Formula  Space group  Functional  Modulus of rigidity (G) [GPa]
Se<sub>2</sub>Sr  I4/mcm  ML-r2SCAN+rVV10  28